Machine-learning estimates for real and hypothetical materials

| compound | space group | case | theory | result |
|---|---|---|---|---|
| monoclinic TaNi$_3$ | - | - | ML-DFT (r2SCAN) | energy width ΔE of the hyperbolic window 0.00 eV |
| Ba6Hf3Te6Se4O2 | I4/mmm | at 300 K | ML-r2SCAN+rVV10 | heat-capacity-weighted mean anharmonic linewidth relative to frequency (%) 2.4 |
| trigonal BaNbVO$_6$ | P-31c | - | ML-r2SCAN shifted to the HSE06 gap | estimated absorption onset relative to the band gap 0.24 eV |
| tetragonal CoRhPd | I4mm | - | ML-DFT (r2SCAN) | Poisson ratio 0.31 |